ML estimates:

Calculations on Cu₂Pd₃B (Cmmm) with ML-r2SCAN yield a bare plasma frequency ωpl of 4.86 eV. Calculations on SrLa3Pd8 (R3m) with ML-r2SCAN yield a bare plasma frequency ωpl of 2.66 eV. Calculations on Sn₅V₁₈Al₅Mn₁₂ (Pm3̄) with ML-r2SCAN yield a bare plasma frequency ωpl of 1.65 eV. With ML-r2SCAN, we obtain for Ga₃Co₂Sc (P6/mmm) a bare plasma frequency ωpl of 2.30 eV. Calculations on CdNi₂Sc₈ (Immm) with ML-r2SCAN yield a bare plasma frequency ωpl of 1.84 eV. Calculations on Y3CoSi5 (Fdd2) with ML-r2SCAN yield a bare plasma frequency ωpl of 2.58 eV. Calculations on MnFe2 (Cm) with ML-r2SCAN yield a bare plasma frequency ωpl of 3.50 eV. With ML-r2SCAN, we obtain for Nb₃ScEu₄Sr₅O₁₇ (Cmm2) a bare plasma frequency ωpl of 0.58 eV. With ML-r2SCAN, we obtain for Ir₇MgBa₂ (P1̄) a bare plasma frequency ωpl of 2.48 eV. With ML-r2SCAN, we obtain for ZnBa₃Pt (C2/m) a bare plasma frequency ωpl of 1.93 eV. With ML-r2SCAN, we obtain for AlTa (Pnma) a bare plasma frequency ωpl of 3.06 eV. With ML-r2SCAN, we obtain for Sn₂Cu₁₀Mg₃La₁₀ (Cmcm) a bare plasma frequency ωpl of 1.91 eV. Calculations on Pt₂Ni₄Co₃ (C2/m) with ML-r2SCAN yield a bare plasma frequency ωpl of 5.44 eV. With ML-r²SCAN+rVV10, we obtain for Ca5Bi5Sb2 (P21212) a bare plasma frequency ωpl of 3.14 eV. Calculations on Sr₂SbSn₃ (Cm) with ML-r2SCAN yield a bare plasma frequency ωpl of 3.13 eV. Calculations on Al₃AgBe₆ (P2₁/m) with ML-r2SCAN yield a bare plasma frequency ωpl of 5.95 eV.